# Values estimated by a neural network for real and hypothetical materials (not first-principles results)

crystal  space group  case  method  remark  result
monolayer PdSe$_2$ supported on HfN(100)  -  -  ML-r²SCAN+rVV10 with HSE06 band edges  this method failed a lab check  n-SBH 1.00 eV
Pnma PtSi(101) on P-4m2 HgCdTe2(100) [zincblende (110)], fit 3  -  -  ML-r²SCAN+rVV10  this method failed a lab check  W$_{sep}$ 1.13 J/m2
Sm$_2$Ho$_4$Sn$_6$Se$_{14}$O$_7$  C2/c, #15  -  ML-r2SCAN meta-GGA  -  electronic dielectric permittivity ε$_{el}$ (r2SCAN meta-GGA) 7.41
Ba$_2$BiTaS$_6$  C2/m, #12  -  ML-HSE06 hybrid DFT  -  predicted band-gap energy 1.43 eV
monolayer PtTe$_2$ supported on In(101)  -  -  ML-r²SCAN+rVV10 with HSE06 band edges  this method failed a lab check  n-SBH 0.60 eV
NiSb$_2$Se  R-3m, #166  -  ML-r²SCAN+rVV10  -  formation enthalpy -0.16 eV/atom
Li$_4$Ca$_2$MgSi$_2$N$_6$  C2/m, #12  point defect $\mathrm{Sn_{N}}$  ML-HSE06 hybrid DFT  further charges may be stable  donor level (0/+1) above E$_v$ 1.78 eV
ZnSiN$_2$  Pna2$_1$, #33  $\mathrm{Zn_{i}}$ migration, ion charge: 2, path: the easiest  ML-r²SCAN on a learned potential's paths  -  migration barrier 0.21 eV
F-43m InP(100) on Fm-3m Th(111)  -  -  ML-r²SCAN+rVV10  this method failed a lab check  W$_{sep}$ 2.71 J/m2
amorphous Si68N27O5 at 2.295 g/cm³  -  -  ML-r²SCAN+rVV10  a learned potential made the glass  elastic modulus (E) 125 GPa
ordered NiSn$_{0.5}$Ge$_{0.5}$  Pmmn, #59  Ni/Sn site exchange, charge: 0  ML-r2SCAN meta-GGA  -  swap energy ΔE$_{swap}$ for two nearby atoms 2.50 eV
Ta$_{0.7}$Al$_{0.3}$O$_{2.2}$ on top of 4H-SiC  -  -  ML-r²SCAN with hybrid band edges  a learned potential made the glass; this method failed a lab check  conduction band offset (barrier for electrons) 0.43 eV
BaMg$_2$Sb$_2$(10-11) grown on BiAlO$_3$(11-20)  -  -  ML-r²SCAN+rVV10 with HSE06 band edges  -  barrier height for holes going from BaMg$_2$Sb$_2$ to BiAlO$_3$ 2.98 eV
Si(111) grown on Si(100), coincidence cell 4  -  -  ML-r²SCAN+rVV10 with HSE06 band edges  -  barrier height for holes going from the film to the substrate -0.01 eV
Fm-3m Co2MnSi(211) on Fm-3m BaO(100)  -  -  ML-r²SCAN+rVV10 with HSE06 band edges  this method failed a lab check  n-SBH 0.49 eV
ScGaSn  Fmm2, #42  -  ML-r2SCAN meta-GGA  -  shear modulus 42.8 GPa